Estimates from a network trained on simulations for possibly hypothetical materials (not simulated directly):

Calculations on Ti4V3SbO18 [#1] with ML-r²SCAN yield an estimated bandgap of 2.28 eV.